Machine-learning estimates, not calculations

crystal  functional  work of separation [J m⁻²]
I4/mmm In(101) on Fd$\bar{3}$m HfW$_2$(100)  estimated r2SCAN+rVV10  3.5